SnBrCl (space group Pnma, No. 62)
functional: ML-r²SCAN
predicted energy gap: 3.1 eV